ML estimates for known or invented materials

formula, space group, method, remark, result
ZnBe₂Te₃(202̄1), P6₃mc, ML-DFT (r2SCAN), -, ionization potential 5.48 eV
NaTbSe₂, I4₁/amd, ML-HSE06 with spin-orbit coupling, 4f levels left out, estimated band gap 2.36 eV